Neural-network predictions for real and hypothetical materials (not calculations):

ML-r2SCAN gives BaSbF5 (Pbcm, No. 57) a vibrational free energy at 100 K of 35.5 meV atom⁻¹.